Calculated results with some random noise added

Within approximate HSE06 hybrid DFT, the Si_{Ge}–v_{Ge} center in argutite (GeO2) (remark: Si_Ge–v_Ge can rearrange into a lower defect; v_Ge can rearrange into a lower defect) is found to have an association energy ((Si_{Ge}–v_{Ge})³⁻ formed from Si_{Ge}⁰ + v_{Ge}³⁻, positive if bound) of 0.56 eV. Within approximate HSE06 hybrid DFT, Ta on Mo's site next to a vacancy of S in 2H-MoS2 [P63/mmc] is found to have an association energy (neutral pair from neutral constituents, positive if bound) of -0.01 eV. Within approximate HSE06 hybrid DFT, the Sc_{Si}–O_{i} center in 4H-SiC [P63mc, no. 186] is found to have an association energy (neutral pair from neutral constituents, positive if bound) of 1.38 eV. The Be_{Ga}–Hf_{Ga} center in monoclinic Ga2O3 was studied in approximate HSE06 hybrid DFT, where its association energy (neutral pair from neutral constituents, positive if bound) equals 3.77 eV. Within approximate HSE06 hybrid DFT, Ca on Al's site next to Sc on Al's site in wurtzite AlN [P63mc] is found to have an association energy (Fermi energy at mid-gap, positive if bound) of 0.39 eV. The N_{O}–F_{i} center in bixbyite In2O3 [Ia-3, no. 206] was studied in approximate HSE06 hybrid DFT (remark: N_O–F_i(+1) can rearrange into a lower defect; the host may rearrange around N_O–F_i(+1); N_O–F_i can rearrange into a lower defect; F_i can rearrange into a lower defect), where its association energy ((N_{O}–F_{i})⁺ formed from N_{O}²⁺ + F_{i}⁻, positive if bound) equals 1.03 eV. Within approximate HSE06 hybrid DFT, F on O's site next to Zr on Hf's site in HfO2 [Pca21] is found to have an association energy (neutral pair from neutral constituents, positive if bound) of 0.03 eV. Within approximate HSE06 hybrid DFT, the F_{O}–Zr_{La} center in hexagonal La2O3 is found to have an association energy ((F_{O}–Zr_{La})²⁺ formed from F_{O}⁺ + Zr_{La}⁺, positive if bound) of 0.2 eV. Within approximate HSE06 hybrid DFT, the v_{B}–H_{i} center in cubic BAs is found to have an association energy (Fermi energy at the conduction band edge, positive if bound) of 1.47 eV. The Ge_{Si}–Se_{Si} center in Si-I was studied in approximate HSE06 hybrid DFT, where its association energy ((Ge_{Si}–Se_{Si})²⁺ formed from Ge_{Si}⁰ + Se_{Si}²⁺, positive if bound) equals 0.24 eV. Within approximate HSE06 hybrid DFT, the La_{Al}–Cu_{i} center in sapphire (Al2O3) (remark: La_Al–Cu_i(+2) is lower with its parts further apart) is found to have an association energy ((La_{Al}–Cu_{i})²⁺ formed from La_{Al}⁰ + Cu_{i}²⁺, positive if bound) of -0.26 eV. Cl on O's site next to Sn on Zn's site in wurtzite ZnO [P63mc] was studied in approximate HSE06 hybrid DFT, where its association energy ((Cl_{O}–Sn_{Zn})⁺ formed from Cl_{O}⁺ + Sn_{Zn}⁺ + e⁻, positive if bound) equals 0.01 eV.